Surrogate-model predictions

ML-estimated r2SCAN+rVV10 run on cubic ScPd₃(100) on orthorhombic SrSnO₃(010) (remark: this method failed a lab check: work of separation) finished: work per unit area to separate the interface into two free surfaces = 3.3 J/m²
ML-estimated r2SCAN+rVV10 run on tetragonal Cr₅B₃(101) on orthorhombic Rh₂O₃(100) (remark: this method failed a lab check: work of separation) finished: work per unit area to separate the interface into two free surfaces = 4 J/m²
ML-estimated r2SCAN+rVV10 run on anti-ThCr2Si2-type Gd₂BiO₂(101) on InSe(0001) [P6₃/mmc] (remark: this method failed a lab check: work of separation) finished: work per unit area to separate the interface into two free surfaces = 0.6 J/m²
ML-estimated r2SCAN+rVV10 run on NiAs-type RhTe(10-11) on orthorhombic SrSn(010) finished: work per unit area to separate the interface into two free surfaces = 1.4 J/m²
ML-estimated r2SCAN+rVV10 run on Os(0001) on Nb₂C(01−12) (remark: this method has passed no lab check, and failed one on pairs that react) finished: reversible work per unit area to separate the interface into two free surfaces = 4.3 J/m²
ML-estimated r2SCAN+rVV10 run on NaCl-type ThGe(100) on P-AuBr(001) (remark: this method failed a lab check: work of separation) finished: work per unit area to separate the interface into two free surfaces = 0.6 J/m²
ML-estimated r2SCAN+rVV10 run on hexagonal MoC(10-11) on tetragonal TiGa₃(001) finished: work per unit area to separate the interface into two free surfaces = 4.1 J/m²
ML-estimated r2SCAN+rVV10 run on P63/mmc Ta3AlC2(0001) on Pmmn RuB2(100) finished: work per unit area to separate the interface into two free surfaces = 5.1 J/m²
ML-estimated r2SCAN+rVV10 run on tetragonal CoPt(101) on monoclinic Pd₇Se₂(100) finished: work per unit area to separate the interface into two free surfaces = 2.7 J/m²
ML-estimated r2SCAN+rVV10 run on orthorhombic CaAg(001) on cubic PrB₆(111) finished: work per unit area to separate the interface into two free surfaces = 1.4 J/m²
ML-estimated r2SCAN+rVV10 run on CrB-type TaB(001) on hexagonal Tc(10-10) finished: work per unit area to separate the interface into two free surfaces = 6.1 J/m²
ML-estimated r2SCAN+rVV10 run on P63/mcm Nb5N6(10-12) on P4/mmm FePt(101) finished: work per unit area to separate the interface into two free surfaces = 2.1 J/m²
ML-estimated r2SCAN+rVV10 run on tetragonal Pd₄Se(001) on cubic SrZrO₃(100) (remark: this method failed a lab check: work of separation) finished: work per unit area to separate the interface into two free surfaces = 1.4 J/m²
ML-estimated r2SCAN+rVV10 run on P63/mmc AuSn(10-10) on P21/c Ca3WO6(001) (remark: this method failed a lab check: work of separation) finished: work per unit area to separate the interface into two free surfaces = 0.9 J/m²
ML-estimated r2SCAN+rVV10 run on trigonal Ta₂C(01-11) on tetragonal InBi(001) finished: work per unit area to separate the interface into two free surfaces = 1.7 J/m²
ML-estimated r2SCAN+rVV10 run on rhombohedral CdCN₂(01-12) on cubic NaCl(100) finished: work per unit area to separate the interface into two free surfaces = 0.3 J/m²